Machine-learning estimates for real and hypothetical materials:

an ML model of a dielectric-dependent hybrid + spin-orbit coupling run on β-In0.25Ga1.75O3/β-Al0.25In0.25Ga1.5O3 on β-Al1.5Ga0.5O3(010) (remark: this method failed a lab check) finished: valence-band offset (β-In0.25Ga1.75O3 minus β-Al0.25In0.25Ga1.5O3) = -0.03 eV
ML-r²SCAN+rVV10 with HSE06 band edges run on Dy2O3(110) (Ia-3) deposited on MoS2(0001) (R3m) (remark: 4f levels left out) finished: valence-band offset (Dy2O3 minus MoS2) = -0.56 eV
ML-r2SCAN meta-GGA run on ZnO(10-10)/Li interface finished: interfacial energy = -6.08 J/m²
ML-r²SCAN+U run on monoclinic NbO9P2Sr3 (P2, monoclinic) finished: hole effective mass mp* = 8.6 m0
ML-HSE06 hybrid DFT run on monoclinic Br4LuNa (P2/m, monoclinic) finished: estimated energy gap = 4.83 eV
ML-r2SCAN meta-GGA run on cubic F16GeZn7 (Pm-3m, cubic) finished: hole effective mass mp* = 1.99 m0
ML-r²SCAN+rVV10 with HSE06 band edges run on Ru(0001)/LaInO3(001) interface finished: Schottky barrier to the conduction band = 1.49 eV
ML-RPBE run on hexagonal Ga2LaNi3(10-10) slab (P6/mmm, hexagonal) finished: adsorption energy of atomic hydrogen at the GGA-RPBE level = -0.62 eV
ML-r2SCAN meta-GGA run on diamond(111)/HfB2 interface finished: interfacial energy = 3.87 J/m²
ML-r2SCAN meta-GGA run on tetragonal AlLiMgPd (P4/nmm, tetragonal) finished: intrinsic resistivity at 300 K = 6.8 μΩ cm
ML-r²SCAN+rVV10 run on HoTl(110) (Pm-3m) on Dy2O3(110) (Ia-3) (remark: this method failed a lab check) finished: ideal work of separation = 1.87 J/m²
ML-r²SCAN+rVV10 run on NiAl(110)/YVO4(110) interface (remark: this method failed a lab check) finished: ideal work of separation = 0.79 J/m²
ML-r²SCAN+rVV10 run on orthorhombic Br3K7O2(010) slab (Cmmm, orthorhombic) finished: E_vac − E_VBM = 2.60 eV
ML-r²SCAN+rVV10 run on BaPd(010) (Cmcm) on CdSe(11-20) (P6_3mc) (remark: this method failed a lab check) finished: ideal work of separation = 1.03 J/m²
ML-r²SCAN+rVV10 with HSE06 band edges run on Na(110)/quartz-structured SiO2(0001) interface finished: Schottky barrier to the conduction band = 0.83 eV
ML-r²SCAN+U run on monoclinic Ca2MoNbO6 (P2_1/c, monoclinic) finished: average electron effective mass = 1.06 m0